This document contains no calculations or measurements, only machine-learned estimates of what each named method would give. Some random noise has been added.

What does ML-estimated HSE06 give for the pair stabilization energy (energy saved by combining two neutral defects into a neutral complex) of the Sr-on-Ge substitution next to a substitutional Zr atom in Ge? 2.45 eV.
Modelling SiGe, ordered as zinc blende (the real alloy is random) with Y occupying one Ge site sitting right next to an interstitial Zr atom with ML-estimated HSE06, one finds that the complex binding energy (sum of the two neutral formation energies minus that of the neutral pair) is 2.4 eV.
Within the ML-estimated HSE06 approximation, the pair binding energy for silicon with an interstitial F atom sitting right next to Te at a site normally held by Si (remark: all defects neutral) takes the value about 1.3 eV.
The neutral-pair binding energy (positive when the pair is more stable than its separate neutral parts) that ML-estimated HSE06 assigns to the nearest-neighbour pair of Ag on the Ge sublattice and one F atom in an interstitial position in germanium is 0.81 eV.
The pair binding strength (energy by which the neutral pair lies below its separate neutral constituents) that ML-estimated HSE06 assigns to Ge with Au at a site normally held by Ge sitting right next to F occupying one Ge site is 1.3 eV.
For reference, the ML-estimated HSE06 cluster binding energy (isolated neutral vacancy and dopants minus the neutral cluster) for a cluster of two S and one N substituted next to a vacancy in silicon is 8.1 eV.
The pairing energy (isolated neutral defects minus neutral pair, positive if bound) that ML-estimated HSE06 assigns to substitutional C on the Ge site and one Cu atom in place of a host Si atom in adjacent positions in the SiGe lattice is about 0.6 eV.
The ML-estimated HSE06 number for the interstitial binding energy (relative to the existing neutral cluster and a distant neutral interstitial, positive if bound) of the defect in Ge (Fd-3m) made by adding an extra Ru atom between lattice sites to the vacancy-dopant cluster S3V is about 2.07 eV.
Method: ML-estimated HSE06; property: capture energy (drop in energy on adding one neutral interstitial to the neutral cluster); structure: the defect in germanium made by adding an extra Co atom between lattice sites to a vacancy whose nearest neighbours include four In; value: 1.3 eV.
The ML-estimated HSE06 functional places the pair dissociation energy (energy needed to split the neutral pair into isolated neutral defects) for the nearest-neighbour pair of Fe occupying one Si site and a single Ni atom replacing Si in SiGe, ordered as zinc blende (the real alloy is random) at 0.2 eV.
ML-estimated HSE06 | a vacancy decorated with one Se and two C on adjacent substitutional sites in germanium | total neutral-cluster binding energy | 2.61 eV
